Machine-learned estimates follow: all values approximate what the named method would give, and none is a calculation or measurement. Some random noise has been added.

Entry for phosphorus on the Si sublattice at the interface of SiGe(110) with an overlayer of Ti₅Ge₃ (remark: an idealized interface): ML-DFT-r2SCAN dopant segregation energy (best interface site relative to the semiconductor interior, negative if the interface is preferred) = about -1.7 eV.
The ML-DFT-r2SCAN functional places the bulk-to-interface transfer energy (dopant energy at the best interface site minus that in the semiconductor) for the Ru_i defect where Ta₃Sn meets Si(110) (remark: an idealized interface) at about -3.5 eV.
Result for one zinc atom in place of a host Ge atom located at the Ge(001)/La₃Se₄ boundary (remark: an idealized interface), ML-DFT-r2SCAN level, dopant segregation energy (best interface site relative to the semiconductor interior, negative if the interface is preferred): about -1.07 eV.
ML-DFT-r2SCAN puts the minimum segregation energy (interface minus semiconductor interior, at the most favourable site) for the carbon-on-Si substitution where Zr₅Ge₃ (Mn5Si3 type) meets Si(111) (remark: an idealized interface) at about -1.4 eV.
Our ML-DFT-r2SCAN estimate of the segregation energy (energy change on moving the dopant from inside the semiconductor to its most stable interface site) for interstitial lithium at the Si(001) face beneath a layer of Ni (fcc) (remark: an idealized interface) is -1.5 eV.
For a system consisting of the NbGe₂/Si(110) interface with one aluminum atom in an interstitial position (remark: an idealized interface), the ML-DFT-r2SCAN best-site segregation energy (interface minus semiconductor interior) is -2.33 eV.
ML-DFT-r2SCAN puts the interface segregation energy (lowest-energy interface site minus semiconductor bulk site) for the Li (bcc)/Ge(110) heterointerface hosting silicon on a host lattice site (remark: an idealized interface) at about 0.0 eV.
Going by ML-DFT-r2SCAN, the bulk-to-interface transfer energy (dopant energy at the best interface site minus that in the semiconductor) for the nitrogen-on-Si substitution at the interface between Ti₃Pt₅ (relaxed from COD 1522192) and Si(110) (remark: an idealized interface) should be -2.3 eV.
In ML-DFT-r2SCAN, the dopant segregation energy associated with beryllium on a host lattice site at the interface of Si(001) with an overlayer of Nb₃Sn (remark: an idealized interface) is -2.32 eV.
In ML-DFT-r2SCAN, the segregation energy (final minus initial energy as the dopant leaves the semiconductor interior for the best interface site) associated with the boron-on-Si substitution at the interface of Si(111) with an overlayer of Pd₂Ge (remark: an idealized interface) is -0.3 eV.
If you need the dopant segregation energy (best interface site relative to the semiconductor interior, negative if the interface is preferred) for bismuth on the Si sublattice at the junction of RhGa (relaxed from COD 1540930) and Si(001) (remark: an idealized interface), ML-DFT-r2SCAN gives -1.7 eV.
Turning to an interstitial copper atom at the interface between Er (hcp) and Si(001) (remark: an idealized interface), the ML-DFT-r2SCAN interface segregation energy (lowest-energy interface site minus semiconductor bulk site) amounts to about -2.4 eV.
The ML-DFT-r2SCAN value of the interfacial dopant segregation energy for CoSi₂ (fluorite type) on Ge(001) with magnesium occupying one Ge site at the interface (remark: an idealized interface) is -1.95 eV.
Here the best-site segregation energy (interface minus semiconductor interior) for amorphous Y₀.₈Al₀.₂O₁.₅ on Si(001) with the gold interstitial at the interface (remark: an idealized interface; a learned potential made the glass) is given by ML-DFT-r2SCAN as about -2.0 eV.
